Rough figures, taken from calculations and perturbed at random

approximate hybrid DFT (HSE06) run on β-Ga2O3, nearest-neighbor O_{i}–O_{i} pair (remark: O_i–O_i(-4) may not be converged) finished: transition level below conduction band (-2/-4) = 0.22 eV
approximate hybrid DFT (HSE06) run on wurtzite AlN (P63mc), Ga on Al's site next to Ga on Al's site finished: binding energy (positive if they attract) (Ga_Al(0) + Ga_Al(0) → Ga_Al–Ga_Al(0)) = 0.17 eV
approximate hybrid DFT (HSE06) run on quartz (O2Si) (P3221), nearest-neighbor Na_{i}–Ge_{Si} pair finished: binding energy (positive if they attract) (Ge_Si(0) + Na_i(+1) → Ge_Si–Na_i(+1)) = 0.17 eV
approximate hybrid DFT (HSE06) run on α-Al2O3 (R-3c), nearest-neighbor Mg_{Al}–C_{O} pair finished: binding energy (positive if they attract) (C_O(+1) + Mg_Al(-1) → C_O–Mg_Al(0)) = 0.54 eV
approximate hybrid DFT (HSE06) run on hexagonal GaN, nearest-neighbor Fe_{Ga}–F_{N} pair finished: binding energy (positive if they attract) (F_N(+2) + Fe_Ga(-1) → F_N–Fe_Ga(+1)) = 1.56 eV
approximate hybrid DFT (HSE06) run on 4H-SiC (P63mc), As on Si's site next to interstitial H finished: binding energy (positive if they attract) (As_Si(+1) + H_i(+1) → As_Si–H_i(+2)) = -0.34 eV
approximate hybrid DFT (HSE06) run on tetragonal O3SrTi, nearest-neighbor V_{Sr}–La_{Sr} pair (remark: sensitive to the host's soft mode; the perfect host can distort, which the reference lacks; La_Sr–v_Sr(+1) has rearranged away from the named sites; the host may rearrange around La_Sr–v_Sr(+1); the host may rearrange around v_Sr(0)) finished: binding energy (positive if they attract) (La_Sr(+1) + v_Sr(0) → La_Sr–v_Sr(+1)) = 0.54 eV
approximate hybrid DFT (HSE06) run on Si (Fd-3m), oxygen interstitial migration, diamond-cubic, neutral charge state (remark: At the highest saddle the closed shell isn't the lowest electronic state) finished: migration barrier (in all three dimensions) = 2.66 eV
approximate hybrid DFT (HSE06) run on m-HfO2, nearest-neighbor Zr_{Hf}–Sc_{Hf} pair finished: transition level above valence band (+1/0) = 0.38 eV
approximate hybrid DFT (HSE06) run on HfSiO4 (I41/amd), N on O's site next to P on Si's site finished: transition level above valence band (+2/+1) = 0.95 eV
approximate DFT (r2SCAN) run on HfO4Zr (Pc), aluminum interstitial migration, ordered ferroelectric, 3+ charge state finished: migration barrier (along [1 0 0]) = 1.97 eV
approximate hybrid DFT (HSE06) run on bixbyite In2O3 (Ia-3), nearest-neighbor V_{O}–N_{O} pair finished: binding energy (positive if they attract) (between neutral defects) = 1.83 eV
approximate hybrid DFT (HSE06) run on cubic O3Y2 (Ia-3), nearest-neighbor O_{i}–Zr_{Y} pair finished: transition level above valence band (+2/+1) = 0.3 eV